ML-r2SCAN, quasi-harmonic to first order predicts that DyNi4Si (space group Cmmm) has a mean linear thermal expansion coefficient at 300 K from r2SCAN of 10 ppm/°C.

ML-r2SCAN meta-GGA predicts that NaSi4Ge3B3 (space group P2_1) has a direction-averaged coefficient of linear thermal expansion (CLTE) at 300 K of 7 ppm/°C.

ML-r2SCAN, quasi-harmonic to first order gives VSi (space group R-3m) a mean linear thermal expansion coefficient at 300 K from r2SCAN of 8 ppm/°C.

ML-r2SCAN, quasi-harmonic to first order gives nickel ditelluride (space group Pnnm) a mean linear thermal expansion coefficient at 300 K from r2SCAN of 13 ppm/°C.

ML-r2SCAN, quasi-harmonic to first order gives Sr2NiIr4Rh (space group P4/mbm) a mean linear thermal expansion coefficient at 300 K from r2SCAN of 9 ppm/°C.

ML-r2SCAN+U predicts that Mn3Si3O10 (space group C2/c) has a direction-averaged coefficient of linear thermal expansion (CLTE) at 300 K of 5 ppm/°C.

ML-r2SCAN, quasi-harmonic to first order gives WVMg (space group P4/nmm) a mean linear thermal expansion coefficient at 300 K from r2SCAN of 9 ppm/°C.

ML-r2SCAN+rVV10, quasi-harmonic to first order predicts that Cd4BeO5 (space group I4_1/amd) has a mean linear thermal expansion coefficient at 300 K from r2SCAN of 10 ppm/°C.

ML-r2SCAN meta-GGA predicts that BaTi4Zn3Ga6O22 (space group Cm) has a direction-averaged coefficient of linear thermal expansion (CLTE) at 300 K of 6 ppm/°C.

ML-r2SCAN meta-GGA gives barium monoselenide (space group F-43m) a direction-averaged coefficient of linear thermal expansion (CLTE) at 300 K of 6 ppm/°C.

ML-r2SCAN meta-GGA predicts that Au3TaS4 (space group P-43m) has a direction-averaged coefficient of linear thermal expansion (CLTE) at 300 K of 12 ppm/°C.

ML-r2SCAN meta-GGA predicts that ε-tricobalt nitride has a direction-averaged coefficient of linear thermal expansion (CLTE) at 300 K of 11 ppm/°C.